Machine-learning estimates, not calculations

the cubic Pd<sub>3</sub>Sn(111)/rhombohedral MgTiO<sub>3</sub>(01-12) interface was studied in estimated r2SCAN+rVV10 (remark: this method failed a lab check: work of separation), where its work of separation W<sub>sep</sub> equals 1.03 J/m2. the interface between Os(0001) and B<sub>2</sub>O<sub>3</sub>(01−11) (trigonal boria type) was studied in estimated r2SCAN+rVV10 (remark: this method failed a lab check: a work of adhesion's change between two substrates), where its work of separation W<sub>sep</sub> equals 0.53 J/m2. Within estimated r2SCAN+rVV10, the rhombohedral LaAlO<sub>3</sub>(01-12)/tetragonal Cu<sub>2</sub>CdSnS<sub>4</sub>(001) interface is found to have a work of separation W<sub>sep</sub> of 1.11 J/m2. the cubic Au(111)/tetragonal BaTe<sub>3</sub>(100) interface was studied in estimated r2SCAN+rVV10 (remark: this method failed a lab check: work of separation), where its work of separation W<sub>sep</sub> equals 0.89 J/m2. the cubic NbC(100)/tetragonal BaCu<sub>2</sub>O<sub>2</sub>(001) interface was studied in estimated r2SCAN+rVV10 (remark: this method failed a lab check: work of separation), where its work of separation W<sub>sep</sub> equals 1.26 J/m2. Within estimated r2SCAN+rVV10, the cubic PbTiO<sub>3</sub>(100)/trigonal Sm<sub>2</sub>O<sub>2</sub>Se(01-11) interface is found to have a work of separation W<sub>sep</sub> of 1.43 J/m2. Within estimated r2SCAN+rVV10, the trigonal Ag<sub>2</sub>F(01-11)/orthorhombic Ba<sub>2</sub>PdF<sub>6</sub>(100) interface (remark: this method failed a lab check: work of separation) is found to have a work of separation W<sub>sep</sub> of 0.86 J/m2. Fd-3m LiGa(110) on C2/m Ga4GeO8(001) was studied in estimated r2SCAN+rVV10 (remark: this method failed a lab check: work of separation), where its work of separation W<sub>sep</sub> equals 1.8 J/m2. Within estimated r2SCAN+rVV10, the rhombohedral NiS(10-11)/orthorhombic LaRh(010) interface is found to have a work of separation W<sub>sep</sub> of 2.7 J/m2. Within estimated r2SCAN+rVV10, the interface between Ca(111) and Ta<sub>2</sub>Si(101) (CuAl2 type) (remark: this method has passed no lab check, and failed one on pairs that react) is found to have a work of separation W<sub>sep</sub> of 2.02 J/m2. Within estimated r2SCAN+rVV10, the hexagonal GaN(10-10)/tetragonal OsAl<sub>2</sub>(001) interface is found to have a work of separation W<sub>sep</sub> of 2.66 J/m2. the tetragonal MnPt(001)/orthorhombic BaPd(111) interface was studied in estimated r2SCAN+rVV10, where its work of separation W<sub>sep</sub> equals 2.26 J/m2. the hexagonal Co(10-11)/orthorhombic Ge<sub>2</sub>ON<sub>2</sub>(100) interface was studied in estimated r2SCAN+rVV10 (remark: this method failed a lab check: work of separation), where its work of separation W<sub>sep</sub> equals 2.49 J/m2. Within estimated r2SCAN+rVV10, R-3c Zr3O(0001) on Pmc21 AlGaN2(100) [wurtzite (11-20)] (remark: this method failed a lab check: work of separation) is found to have a work of separation W<sub>sep</sub> of 3.45 J/m2. Within estimated r2SCAN+rVV10, the rhombohedral Bi<sub>3</sub>Se<sub>4</sub>(0001)/trigonal Ni<sub>2</sub>In<sub>3</sub>(0001) interface is found to have a work of separation W<sub>sep</sub> of 0.6 J/m2. Within estimated r2SCAN+rVV10, the rhombohedral Ga<sub>2</sub>O<sub>3</sub>(10-11)/trigonal SnS<sub>2</sub>(0001) interface is found to have a work of separation W<sub>sep</sub> of 0.29 J/m2. the interface between Ca(001) and LiF(110) (rock salt type) was studied in estimated r2SCAN+rVV10 (remark: this method failed a lab check: a work of adhesion's change between two substrates), where its work of separation W<sub>sep</sub> equals 0.58 J/m2. Within estimated r2SCAN+rVV10, Pnma PtGe(001) on Fm-3m LuS(100) is found to have a work of separation W<sub>sep</sub> of 1.94 J/m2. the tetragonal TiAl(001)/tetragonal PdHg(101) interface was studied in estimated r2SCAN+rVV10, where its work of separation W<sub>sep</sub> equals 3.51 J/m2. the cubic Co<sub>2</sub>MnSi(110)/tetragonal TaNi<sub>2</sub>(110) interface was studied in estimated r2SCAN+rVV10, where its work of separation W<sub>sep</sub> equals 4.43 J/m2. Within estimated r2SCAN+rVV10, R-3m HgIn(01-12) on P-3m1 ZrS2(0001) (remark: this method failed a lab check: work of separation) is found to have a work of separation W<sub>sep</sub> of 0.5 J/m2. Within estimated r2SCAN+rVV10, the cubic Cu(100)/cubic KZnF<sub>3</sub>(100) interface (remark: this method failed a lab check: work of separation) is found to have a work of separation W<sub>sep</sub> of 0.94 J/m2. the tetragonal Mo<sub>2</sub>N(100)/cubic Cs<sub>2</sub>TeBr<sub>6</sub>(111) interface was studied in estimated r2SCAN+rVV10 (remark: this method failed a lab check: work of separation), where its work of separation W<sub>sep</sub> equals 0.88 J/m2. the tetragonal Fe<sub>2</sub>B(001)/tetragonal CaMoO<sub>4</sub>(001) interface was studied in estimated r2SCAN+rVV10 (remark: this method failed a lab check: work of separation), where its work of separation W<sub>sep</sub> equals 1.58 J/m2. Within estimated r2SCAN+rVV10, the cubic Ag(100)/tetragonal CuGaSe<sub>2</sub>(103) interface (remark: this method failed a lab check: work of separation) is found to have a work of separation W<sub>sep</sub> of 1.12 J/m2. the hexagonal Nb<sub>2</sub>AlC(0001)/cubic HfO<sub>2</sub>(111) interface was studied in estimated r2SCAN+rVV10 (remark: this method failed a lab check: work of separation), where its work of separation W<sub>sep</sub> equals 2.17 J/m2. P63/mmc AuSn(10-10) on I-42d CdSnP2(110) was studied in estimated r2SCAN+rVV10 (remark: this method failed a lab check: work of separation), where its work of separation W<sub>sep</sub> equals 1.35 J/m2. the orthorhombic Rb<sub>2</sub>PtS<sub>2</sub>(013)/cubic AlAs(110) interface was studied in estimated r2SCAN+rVV10, where its work of separation W<sub>sep</sub> equals 0.6 J/m2. Within estimated r2SCAN+rVV10, the tetragonal In(110)/TiSi<sub>2</sub>(001) [Fddd] interface is found to have a work of separation W<sub>sep</sub> of 1.57 J/m2. Within estimated r2SCAN+rVV10, the tetragonal V<sub>8</sub>N(100)/tetragonal AgInTe<sub>2</sub>(001) interface (remark: this method failed a lab check: work of separation) is found to have a work of separation W<sub>sep</sub> of 2.38 J/m2. Within estimated r2SCAN+rVV10, the hexagonal WN(10-10)/cubic TiW(100) [bcc (100)] interface is found to have a work of separation W<sub>sep</sub> of 3.74 J/m2. Within estimated r2SCAN+rVV10, the cubic CsPbCl<sub>3</sub>(110)/hexagonal Si<sub>3</sub>N<sub>4</sub>(10-10) interface is found to have a work of separation W<sub>sep</sub> of 1.03 J/m2.